Predictions of a model fitted to DFT (not calculations)

ML-r2SCAN with hybrid band edges run on a-TbTaO₄/InP stack (remark: a learned potential made the glass; this method failed a lab check; 4f levels left out) finished: conduction band discontinuity (TbTaO₄ minus InP) = 2.31 eV